Q: What does ML-r²SCAN give for PdCr3S6 (R-3)?
A: The net magnetization is 0.249 Bohr magnetons per atom.